These calculated values have been blurred a little, so none is exact

α-Al2O3, interstitial H and Hf at a site normally held by Al side by side | approximate HSE06 | energy released by the reaction Hf_Al(+1) + H_i(-1) → Hf_Al–H_i(0) 2.55 eV
monoclinic HfO2, 1NN complex of W on the Hf sublattice with the Ca-on-Hf substitution | approximate HSE06 | binding energy for Ca_Hf(-2) + W_Hf(+2) → Ca_Hf–W_Hf(0) 0.97 eV
4H-SiC, complex of the O_i defect and substitutional O on the C site at nearest-neighbour separation | approximate HSE06 | binding energy in the neutral charge state 4.79 eV
diamond cubic Si, N interstitial as a nearest neighbour of the As-on-Si substitution | approximate HSE06 | fixed-charge binding energy (q = +2) -0.24 eV
wurtzite GaN, As on the N sublattice immediately neighbouring Ge occupying one Ga site | approximate HSE06 | binding energy of the neutral pair 0.29 eV
monoclinic ZrO2, Al substituting for Zr next to one Ge atom in place of a host Zr atom | approximate HSE06 | fixed-charge binding energy (q = 0) 0.96 eV
HfZrO4 (space group Pc), F_O-N_O complex, an ordered alloy | approximate HSE06 | binding energy associated with F_O(0) + N_O(-1) → F_O–N_O(-1) 0.49 eV